# Estimates from a network trained on simulations (not first-principles results)

| Formula | Symmetry | Functional | Conduction-band effective mass [m₀] |
|---|---|---|---|
| C7H8ClNOZn | P212121 | ML-r²SCAN | 6.5 |
| ZnGa2Te2S2 | P1 | ML-r²SCAN+rVV10 | 0.29 |